# Predictions of a model fitted to DFT for possibly hypothetical materials

## tetragonal TiAl (110) grown on cubic SiGe (110)
ML-r2SCAN+rVV10 results
remark: this method failed a lab check
separation work: 2.5 J/m²

## C2/m TaAs2(20-1) on P2/c YTaO4(001), fit 2
ML-r2SCAN+rVV10 results
remark: this method failed a lab check
separation work: 0.8 J/m²